Surrogate-model predictions

At the ML-predicted r2SCAN+rVV10 level, Fm-3m InTe(100) on P63/mmc Mg(10-10) shows a work of separation of 1.04 J/m².

According to ML-predicted r2SCAN+rVV10, I4/mcm Hf2Ge(112) on P-3m1 Sc2C(01-11) has a work of separation of 2.43 J/m².